Zr solute in Au at 600 K
functional: ML-r2SCAN
Gibbs free energy of grain boundary segregation: -0.20 eV

Hf5Mg2TiBeO15 (P1), (1-21) surface
functional: ML-r2SCAN
E_vac − E_VBM: 6.73 eV

CaFeIn3Mn8Pd3 (No. 107)
functional: ML-r2SCAN
predicted band gap: 0.00 eV

Rb2Ba6Re2I2N3Cl9 (P21/m)
functional: ML-r²SCAN+rVV10
remark: without LO-TO splitting
highest Γ-point phonon frequency: 906 cm⁻¹

a-GeSiTeS (atomic ratio Ge:Si:Te:S = 13:14:41:32)
functional: ML-r²SCAN+rVV10
remark: a learned potential made the glass
mass density (ρ): 3.93 g/cm³

LiMoRh4Sb4V2 (No. 111)
functional: ML-r2SCAN
G: 52 GPa

(10-10)-oriented AlCu3Mo2 surface (No. 153)
functional: ML-r2SCAN
surface formation energy: 2.30 J/m2

Ni3Ge on 6H-SiC(000-1)
functional: ML-r2SCAN
interfacial energy: 1.25 J/m2

Li2S4SbY (No. 74)
functional: ML-r²SCAN+rVV10
hole effective mass: 0.52 m0

(02-21)-oriented Pd4Th3 surface (No. 148)
functional: ML-r²SCAN+rVV10
vacuum work function: 3.40 eV

Cr3Li2Na6S16Sn9 (No. 2)
functional: ML-r2SCAN
predicted band gap: 0.71 eV

CuGaO2 (01-12) on top of BeS (110)
functional: ML-r²SCAN+rVV10 with HSE06 band edges
valence band lineup (CuGaO2 measured from BeS): 0.58 eV

S7TiV2 (No. 148)
functional: ML-r²SCAN+U+rVV10
bulk elastic modulus: 38.6 GPa

AsAuHf4S2 (No. 10)
functional: ML-r²SCAN+rVV10
Drude plasma frequency: 3.34 eV

CdZnTe2 (100) [zincblende (110)] on top of cubic CdS (110), lattice match 2
functional: ML-r²SCAN+rVV10 with HSE06 band edges
valence band lineup (CdZnTe2 measured from CdS): 1.21 eV

(10-14)-oriented CFNp2 surface (No. 166)
functional: ML-r²SCAN+rVV10
surface formation energy: 1.26 J/m2